the junction between PbHfO3 and KNb0.5Ta0.5O3 (substrate: PbHfO3(001)) was studied in an ML model of a dielectric-dependent hybrid + SOC (remark: this method failed a lab check), where its Ev(PbHfO3) - Ev(KTa0.5Nb0.5O3) equals 0.58 eV.
Within ML-HSE06 on a learned potential's paths, S vacancy migration in magnesium sulfide (MgS) (Fm-3m) (ion charge: -2, path: the easiest) is found to have a migration barrier of 1.75 eV.
the ML MoSi2N4/PtTe interface was studied in ML-r²SCAN+rVV10, where its unrelaxed separation energy per unit area equals 0.30 J m⁻².
V5Fe4Co (F222) was studied in ML-r²SCAN, where its Drude plasma energy ħΩ_p equals 3.45 eV.